Surrogate-model predictions.

According to ML-r2SCAN+rVV10 with HSE06 band edges, a Mo_Re center in Re2Rb4O9 (P1, No. 1) (remark: further charges may be stable) has a (0/−1) defect level above the top of the valence band of 2.08 eV. At the ML-r2SCAN with HSE06 band edges level, Al on Zr's site in ZrSn2O6 (Pnnm) (remark: further charges may be stable) shows a (0/−1) defect level above the top of the valence band of 1.14 eV. At the ML-HSE06 level, a Li_Zn center in ZnCaSbF (P4/nmm, No. 129) (remark: further charges may be stable) shows a (0/−1) defect level above the top of the valence band of 0.01 eV. According to ML-HSE06, a N_O center in Ti2N2O (Cmc2_1, No. 36) (remark: further charges may be stable) has a (0/−1) defect level above the top of the valence band of 0.41 eV. At the ML-r2SCAN with HSE06 band edges level, Cu on O's site in Sr2GeO4 (Fddd) (remark: further charges may be stable) shows a (0/−1) defect level above the top of the valence band of 4.20 eV. At the ML-DD-RSH-CAM level, an In_Sn center in SnS2 (tin disulfide) (P-3m1, No. 164) (remark: further charges may be stable) shows a (0/−1) defect level above the top of the valence band of 0.86 eV. According to ML-r2SCAN+rVV10 with HSE06 band edges, Al on Sn's site in MgCdSn2As4 (I-4) (remark: further charges may be stable) has a (0/−1) defect level above the top of the valence band of 0.01 eV. According to ML-r2SCAN with HSE06 band edges, an In_B center in CaInO4B (Ccc2, No. 37) (remark: further charges may be stable) has a (0/−1) defect level above the top of the valence band of 4.41 eV.